Calculated results with some random noise added

* 4H-SiC (P63mc), B on Si's site next to Mg on Si's site: approximate HSE (remark: B_Si–Mg_Si can rearrange into a lower defect) binding energy (positive if they attract) (B_Si(-1) + Mg_Si(-1) → B_Si–Mg_Si(-2)) -0.46 eV